Machine-learning estimates, not calculations

| Formula | Functional | Ideal work of separation [J/m²] |
|---|---|---|
| tetragonal KAlF4(001) on cubic Sr3BiN(110) | ML-estimated r2SCAN+rVV10 | 0.54 |
| I4/mmm NbGa3(101) on I4/mcm Mo5Ge3(110) | ML-estimated r2SCAN+rVV10 | 3.58 |